This document contains no calculations or measurements, only machine-learned estimates of what each named method would give. Some random noise has been added.

In surrogate r2SCAN, the relaxed work of separation (cost per unit area of detaching the film, with the impurity on the more favourable face) associated with the Pt(001)/zircon-type ZrSiO4(100) boundary decorated with C at a coverage of 0.87 ML (remark: not checked against measurements) is 0.4 J/m².
Surrogate HSE06 predicts the neutral-pair binding energy for the 1NN complex of an interstitial Na atom with substitutional Ca on the Ga site in GaSb to be 1.4 eV.
Result for the defect in Si (Fd-3m) made by adding one Mo atom in an interstitial position to the dopant-decorated vacancy SnV (remark: all defects neutral), surrogate HSE06 level, interstitial trapping energy: 2.37 eV.
For a film of Ca(001) on Ga2O3(100) (β-gallia structure) with a sheet density of 2.3e14 Al atoms per cm² at the interface (remark: not checked against measurements), surrogate r2SCAN gives the relaxed work of separation (impurity left on the energetically preferred surface) as 1.64 J/m².
For the work of adhesion (energy per area to part the interface into relaxed surfaces, leaving the impurity where the energy is lower) of scheelite-type SrMoO4(001) coated with Zn(0001), with 1/3 ML of Mg at the boundary (remark: not checked against measurements), surrogate r2SCAN yields about 0.95 J/m².
Applied to a layer of Pd(111) on a substrate of C-ended WC(0001) (tungsten carbide structure) with 3.4 H atoms per square nanometre sandwiched between them (remark: this method has passed no lab check, and failed one on pairs that react), surrogate r2SCAN+rVV10 gives the relaxed separation work (lower of the values for leaving the impurity on the film or on the substrate) as 3.49 J/m2.
For the 1NN complex of a single Sc atom replacing Ge with a single Cd atom replacing Ge in SiGe, the pair stabilization energy (energy saved by combining two neutral defects into a neutral complex) expected from surrogate HSE06 is about 0.64 eV.
Here the defect-defect binding energy for one N atom in an interstitial position immediately neighbouring N at a site normally held by O in zircon, ZrSiO4 (remark: all defects neutral) is given by surrogate HSE06 as about 2.9 eV.
